Surrogate-model predictions for materials that may not exist (not first-principles results).

At the ML-r2SCAN+rVV10 with HSE06 band edges level, Bi(0001) on Ta2O5(100) (B-type pentoxide structure) shows a Schottky barrier to the conduction band of 0.5 eV.
According to ML-HSE06 hybrid DFT, Al1 Ga1 Li1 Mn1 O4 (Pmn2_1, no. 31) has a predicted band gap E_g of 2.8 eV.
At the ML-HSE06 hybrid DFT level, V on Si's site in Ag10Si4O13 (P-1) (remark: further charges may be stable) shows a trap level E_t − E_v (+/0) of 1.3 eV.
According to ML-r2SCAN meta-GGA, Ag with Ga in solid solution (700 K) has an intergranular segregation free energy of -0.2 eV.
According to ML-HSE06+SOC, an In0.375Al0.3125Ga0.3125P/In0.25Al0.75As0.8125P0.1875 heterostructure, strained to GaAs (001) (remark: this method failed a lab check) has a CBM of the second layer relative to the first layer of 0.0 eV.
According to ML-r2SCAN meta-GGA, C1 O3 Ta4 (Pm-3m, no. 221) has a B_0 of 300 GPa.
At the ML-HSE06 hybrid DFT level, Hf2Ti2Cd2Sn2TeO17 (P42nm) shows an electronic contribution to the dielectric constant of 4.4.
At the ML-RPBE level, a (10-1)-oriented Sc4 Si1 Sn3 Y2 surface (P-1, no. 2) shows a RPBE ΔE_ads(*S) of -2.9 eV.
At the ML model of a dielectric-dependent hybrid+SOC level, a La0.5Y0.5ScO3/strontium stannate heterostructure, strained to SrTiO3 (001) (remark: this method failed a lab check) shows a CBM of the second layer relative to the first layer of -2.5 eV.
According to ML-r2SCAN meta-GGA, Ru2 Ta1 Zr3 (P4/mmm, no. 123) has a B_0 of 168 GPa.
According to ML-r2SCAN meta-GGA, Au2 Ga2 La2 Ni3 Y2 (P4/mmm, no. 123) has a G of 25 GPa.
According to ML-r2SCAN+rVV10 with HSE06 band edges, CsCl-type YAg(110)/monoclinic CaGa4O7(100) (remark: this method failed a lab check) has a Schottky barrier to the conduction band of 0.3 eV.
According to ML-r2SCAN meta-GGA, the (101) surface of FrKH2F4 (I4/mcm) (from the bulk band edges) has an ionization potential (IP) of 7.6 eV.
According to ML-r2SCAN meta-GGA, Ca1 Cd1 F4 (P2_1/c, no. 14) has a G of 25 GPa.
According to ML-r2SCAN meta-GGA, ZrTa4Ir5 (P4/mmm) has a B_0 of 275 GPa.
At the ML-HSE06+SOC level, an Al0.1875Ga0.8125As0.75Sb0.25/InGaP (In fraction 0.1875) heterostructure, strained to GaP (001) (remark: this method failed a lab check) shows a VBM of the first layer relative to the second layer of 0.9 eV.